* Li6B4O9 (#148), temperature: 300 K: ML-r²SCAN isotopically pure lattice thermal conductivity 3.4 W/(m K)
* Nd2ZrTeO4 (P-1), at 300 K: ML-r²SCAN isotopically pure lattice thermal conductivity 4.2 W/(m K)
* SrGa4O7 (#31), temperature: 300 K: ML-r²SCAN isotopically pure lattice thermal conductivity 1.34 W/(m K)
* V4Co5Sb5 (#82), temperature: 300 K: ML-r²SCAN isotopically pure lattice thermal conductivity 13.0 W/(m K)
* BiMo2ClO7 (#11), temperature: 300 K: ML-r2SCAN+U isotopically pure lattice thermal conductivity 1.49 W/(m K)
* Zn3V2O8 (Cmce): ML-r²SCAN mean lattice thermal conductivity with one isotope of each element at 300 K by the Boltzmann equation in r2SCAN 3.3 W/(m K)
* RbK2AuO2 (#58), temperature: 300 K: ML-r²SCAN isotopically pure lattice thermal conductivity 1.28 W/(m K)
* NaErP4O12 (#15), temperature: 300 K: ML-r²SCAN isotopically pure lattice thermal conductivity 1.78 W/(m K)
* BaCaRh2I2O12 (#163), temperature: 300 K: ML-r²SCAN isotopically pure lattice thermal conductivity 5.5 W/(m K)
* Si5C6 (#167), temperature: 300: ML-r²SCAN mean lattice thermal conductivity with one isotope of each element at 300 K by the Boltzmann equation in r2SCAN 160 W/(m K)
* LiTlMg6O8 (#58), temperature: 300 K: ML-r²SCAN isotopically pure lattice thermal conductivity 6.5 W/(m K)
* Y2Se3S3 (#6), temperature: 300 K: ML-r2SCAN+rVV10 isotopically pure lattice thermal conductivity 3.5 W/(m K)
* SnGeMo2S3O3 (R-3): ML-r2SCAN+rVV10 mean lattice thermal conductivity with one isotope of each element at 300 K by the Boltzmann equation in r2SCAN 6.0 W/(m K)
* Cs2CaEuBi2 (#115), temperature: 300 K: ML-r2SCAN+rVV10 isotopically pure lattice thermal conductivity 1.09 W/(m K)
* Ga4SiO8 (#12): ML-r²SCAN mean lattice thermal conductivity with one isotope of each element at 300 K by the Boltzmann equation in r2SCAN 12.0 W/(m K)
* Ge4Te3Se (#166): ML-r2SCAN+rVV10 mean lattice thermal conductivity with one isotope of each element at 300 K by the Boltzmann equation in r2SCAN 3.06 W/(m K)
* CsFeF3 (#15), temperature: 300 K: ML-r2SCAN+U isotopically pure lattice thermal conductivity 1.75 W/(m K)
* FrBa2Zn2F9 (#160), temperature: 300 K: ML-r²SCAN isotopically pure lattice thermal conductivity 1.14 W/(m K)
* CuMgO2 (#166), temperature: 300 K: ML-r2SCAN+U isotopically pure lattice thermal conductivity 25.0 W/(m K)
* SrMg5As4 (#164), temperature: 300 K: ML-r²SCAN isotopically pure lattice thermal conductivity 1.93 W/(m K)
* Sr3Ta2NbN3O6 (#2), temperature: 300 K: ML-r²SCAN isotopically pure lattice thermal conductivity 3.5 W/(m K)
* Y6CoTeS14 (#5), temperature: 300 K: ML-r²SCAN isotopically pure lattice thermal conductivity 1.48 W/(m K)
* LaGeVO6 (P312), temperature: 300: ML-r²SCAN mean lattice thermal conductivity with one isotope of each element at 300 K by the Boltzmann equation in r2SCAN 3.3 W/(m K)
* BaVSi2O7 (Cmcm), at 300 K: ML-r2SCAN+U isotopically pure lattice thermal conductivity 6.1 W/(m K)
* FeGeF6 (P-1), at 300 K: ML-r2SCAN+U isotopically pure lattice thermal conductivity 4.4 W/(m K)
* Ag3VTe2S2 (#35), temperature: 300 K: ML-r²SCAN isotopically pure lattice thermal conductivity 1.33 W/(m K)
* AgZn2GaS4 (#31), temperature: 300: ML-r2SCAN+rVV10 mean lattice thermal conductivity with one isotope of each element at 300 K by the Boltzmann equation in r2SCAN 4.1 W/(m K)
* MgSiNP (#9), temperature: 300 K: ML-r²SCAN isotopically pure lattice thermal conductivity 31.4 W/(m K)
* Al2TlCo3O9 (#3), temperature: 300 K: ML-r²SCAN isotopically pure lattice thermal conductivity 15.1 W/(m K)
* CaAl6Ge2O14 (#12), temperature: 300 K: ML-r²SCAN isotopically pure lattice thermal conductivity 7.2 W/(m K)
* PtIn2Se5 (I41/amd), at 300 K: ML-r²SCAN isotopically pure lattice thermal conductivity 2.45 W/(m K)
* LaHf2Ti2Ag2BiO12 (#146): ML-r²SCAN mean lattice thermal conductivity with one isotope of each element at 300 K by the Boltzmann equation in r2SCAN 1.63 W/(m K)